Surrogate-model predictions

tetragonal strontium titanium trioxide (No. 140), Zr_Sr–Re_Ti pair; estimated HSE06; binding energy of the complex for Re_Ti^3+ + Zr_Sr^2+ → (Re_Ti–Zr_Sr)^5+ (> 0 is attractive) 0.02 eV
hexagonal gallium mononitride, Ga_N–C_N pair; ML-HSE06 (remark: shallow levels aren't counted); ε(3+/+) − Ev 1.17 eV
monoclinic indium gallium zinc oxide (No. 10), Sb_In–F_O pair, ordered mixed crystal; ML-estimated HSE06; binding energy of the complex for neutral defects (> 0 is attractive) -0.54 eV
alpha-aluminum(III) oxide (No. 167), Y_Al–Nb_Al pair; ML-predicted HSE06; binding energy of the complex for Nb_Al^0 + Y_Al^0 → (Nb_Al–Y_Al)^0 (> 0 is attractive) 0.31 eV